* CaYAlO4 (space group Aem2, orthorhombic): ML-DFT-r2SCAN cohesive energy 6.54 eV/atom
* Zr3Ni2PdZn3 (space group P-62m, hexagonal): ML-DFT-r2SCAN cohesive energy 4.39 eV/atom